Calculated results with some random noise added

4H-SiC (P63mc), nearest-neighbour configuration of a single Cl atom replacing C and the C vacancy
functional: approximate HSE06
reaction energy gain for Cl_C(+3) + v_C(0) → Cl_C–v_C(+3): 1.3 eV

Cu2O (Pn-3m), Cl_O-Cl_O complex
functional: approximate HSE06
binding energy of the complex formed via Cl_O(+1) + Cl_O(+1) → Cl_O–Cl_O(+2): -0.33 eV

molybdenite (MoS2) (P63/mmc), N on S's site next to a vacancy of Mo
functional: approximate HSE06
remark: N_S–v_Mo can rearrange into a lower defect
binding energy (positive if they attract) (Fermi level at the valence band's top): 0.78 eV

alpha-GaN, complex of a vacancy left by a missing N atom and a single Mg atom replacing Ga at nearest-neighbour separation
functional: approximate HSE06
pair binding energy (Mg_Ga(-1) + v_N(+1) → Mg_Ga–v_N(0)): 1.17 eV

wurtzite ZnO, Al on Zn's site next to S on O's site
functional: approximate HSE06
binding energy of the complex formed via Al_Zn(+1) + S_O(0) → Al_Zn–S_O(+1): -0.14 eV

beta-Si3N4 (P63/m), complex of C at a N site and Mg in place of one Si atom
functional: approximate HSE06
remark: C_N–Mg_Si can rearrange into a lower defect
energy lowering upon pairing, C_N(+1) + Mg_Si(-1) → C_N–Mg_Si(0): 0.78 eV

germanium, tin substituting for germanium paired with tin substituting for germanium
functional: approximate HSE06
pair binding energy at total charge 0: 0.21 eV

silicon, complex of substitutional Ga on the Si sublattice and In replacing a Si atom
functional: approximate HSE06
binding energy (positive if they attract) (between neutral defects): 0.81 eV

α-quartz SiO2 (P3221), N on O's site next to interstitial H
functional: approximate HSE06
binding energy (positive if they attract) (between neutral defects): 5.49 eV

rutile SnO2, N_O-Sb_Sn pair
functional: approximate HSE06
remark: N_O–Sb_Sn(+6) may not be converged; the host may rearrange around N_O–Sb_Sn(+6); N_O(+5) can rearrange into a lower defect; N_O(+5) may not be converged; the host may rearrange around N_O(+5)
binding energy of the complex formed via N_O(+5) + Sb_Sn(+1) → N_O–Sb_Sn(+6): -0.66 eV

wurtzite AlN (P63mc), Ga_Al-Y_Al pair
functional: approximate HSE06
binding energy of the pair in charge state +1: 0.28 eV

rock-salt MgO, F in place of one O atom next to Ti substituting for Mg
functional: approximate HSE06
association energy for F_O(+1) + Ti_Mg(0) → F_O–Ti_Mg(+1): 0.14 eV